These calculated values have been blurred a little, so none is exact

[approximate HSE06 hybrid DFT] alpha-Al2O3 (R-3c), Ca on Al's site next to Cl on O's site: transition level above valence band (+2/+1) = 0.27 eV
[approximate HSE06 hybrid DFT] monoclinic hafnium oxide, substitutional Al on the Hf site next to an O monovacancy (AlHf–VO): transition level above valence band (0/-1) = 4.71 eV
[approximate HSE06 hybrid DFT] alpha-quartz SiO2 (P3221), Ga on Si's site next to Sn on Si's site (remark: the host may rearrange around Ga_Si–Sn_Si(+1)): transition level above valence band (+1/0) = 0.5 eV
[approximate HSE06 hybrid DFT] HfSiO4 (I41/amd), B on Si's site next to P on Si's site: transition level above valence band (0/-2) = 5.66 eV
[approximate HSE06 hybrid DFT] wurtzite aluminum nitride (P63mc), substitutional Y on the Al site next to substitutional Zn on the Al site (YAl–ZnAl): transition level above valence band (0/-1) = 1.26 eV
[approximate HSE06 hybrid DFT] 4H-silicon carbide (P63mc), substitutional F on the C site next to a Si monovacancy (FC–VSi): transition level above valence band (-1/-2) = 2.9 eV
[approximate HSE06 hybrid DFT] A-lanthanum oxide, substitutional Hf on the La site next to substitutional N on the O site (HfLa–NO) (remark: a level of Hf_La–N_O(-1) may be missing): transition level above valence band (0/-1) = 4.65 eV
[approximate HSE06 hybrid DFT] rutile tin dioxide, substitutional N on the O site next to an O monovacancy (NO–VO) (remark: N_O–v_O(+6) may not be converged; the host may rearrange around N_O–v_O(+6)): transition level above valence band (+6/+2) = 0.14 eV
[approximate HSE06 hybrid DFT] zinc-blende SiGe (F-43m), Si vacancy, an ordered alloy: transition level above valence band (-2/-3) = 1.48 eV
[approximate HSE06 hybrid DFT] wurtzite gallium nitride, substitutional Cd on the Ga site next to a Ga monovacancy (CdGa–VGa) (remark: Cd_Ga–v_Ga(0) can rearrange into a lower defect; the host may rearrange around Cd_Ga–v_Ga(0); Cd_Ga–v_Ga can rearrange into a lower defect): transition level above valence band (0/-2) = 1.53 eV
[approximate HSE06 hybrid DFT] wurtzite zinc oxide (P63mc), substitutional Ag on the Zn site next to substitutional N on the O site (AgZn–NO) (remark: at or just beyond a band edge in HSE06): transition level above valence band (-1/-2) = 3.01 eV
[approximate HSE06 hybrid DFT] beta-Si3N4 (P63/m), Hf on Si's site: transition level above valence band (0/-1) = 4.79 eV
[approximate HSE06 hybrid DFT] beta-gallium oxide (C2/m), substitutional S on the O site next to substitutional Ti on the Ga site (SO–TiGa): transition level above valence band (+3/+1) = 1.43 eV
[approximate HSE06 hybrid DFT] 2H-MoS2 (P63/mmc), P on S's site next to a vacancy of S: transition level above valence band (0/-1) = -0.24 eV
[approximate HSE06 hybrid DFT] monoclinic ordered Hf0.5Zr0.5O2 (Pc), substitutional Mg on the Hf site next to substitutional Ta on the Hf site (MgHf–TaHf), modeled as an ordered alloy (remark: the host may rearrange around Mg_Hf–Ta_Hf(+2); the host may rearrange around Mg_Hf–Ta_Hf(+1)): transition level above valence band (+2/+1) = 1.08 eV
[approximate HSE06 hybrid DFT] bixbyite In2O3 (Ia-3), Ga on In's site next to N on O's site: transition level above valence band (0/-1) = 2.63 eV